Surrogate-model predictions

Pnma Pd3B(001) on I-42d CuBSe2(101)
functional: estimated r2SCAN+rVV10
remark: this method failed a lab check: work of separation
interfacial work of separation: 1.61 J/m2